Machine-learning estimates, not calculations

Within ML-predicted HSE06, one Li atom in an interstitial position next to one Ta atom in place of a host Hf atom in monoclinic HfO2 (remark: shallow levels aren't counted) is found to have a charge transition level (+2/+1) below the conduction band minimum of 1.45 eV.